We used a machine-learned model to estimate what the named method would give for every value below; these are not calculations or measurements. Some random noise has been added.

We consider In2O3(110) (bixbyite structure) coated with Ni(001), with 11.0 C atoms per square nanometre at the boundary (remark: this method failed a lab check: a work of adhesion's change between two substrates), for which the estimated r2SCAN+rVV10 relaxed interfacial work of separation is about 1.8 J/m².
The relaxed separation work obtained with estimated r2SCAN+rVV10 for the TiN(001)/molybdenum disilicide-type MoSi2(001) boundary decorated with Al at 14.7 atoms per nm² (remark: this method has passed no lab check, and failed one on pairs that react) is 1.26 J/m2.
[estimated r2SCAN] The relaxed interfacial work of separation for Ru(0001)/Zr-ended CaZrO3(010) (orthorhombic perovskite structure) with P at an areal density of 4.2 nm^-2 between film and substrate (remark: not checked against measurements) is 0.6 J/m2.
Estimated r2SCAN+rVV10 puts the work of adhesion (energy per area to part the interface into relaxed surfaces, leaving the impurity where the energy is lower) for Ag(001) in contact with HfC(001) (rock salt structure) across an interface containing 0.38 ML of P (remark: this method has passed no lab check, and failed one on pairs that react) at 1.32 J/m².
Modelling the Al3Sc(111)/VSi-ended A15-type V3Si(001) stack with 9.9e14 H atoms per square centimetre between the layers (remark: not checked against measurements) with estimated r2SCAN, one finds that the work of separation after relaxation is 1.6 J/m².
Within estimated r2SCAN, the relaxed separation work for the Ti(0001)/orthorhombic perovskite-type LaScO3(010) stack with S at 14.3 atoms per nm² between the layers (remark: not checked against measurements) comes to 0.1 J/m2.
